Approximate values from a learned model for known or invented materials.

NaCa₃SiS₃ (#217) by ML-r2SCAN shifted to the HSE06 gap => index of refraction at 589 nm 2.5
TlNiPaSe₃ (#5) by ML-r2SCAN shifted to the HSE06 gap => index of refraction at 589 nm 3.8